Surrogate-model predictions

Task: estimate the ML-estimated HSE result for a pair made of a Cu interstitial and a N interstitial in m-HfO2 (remark: shallow levels aren't counted).
Answer: Ec − ε(3+/2+) 3.79 eV

Task: estimate the surrogate HSE result for Zn on Al's site next to interstitial N in theta-Al2O3 (C2/m) (remark: shallow levels aren't counted).
Answer: Ec − ε(0/−) 3.45 eV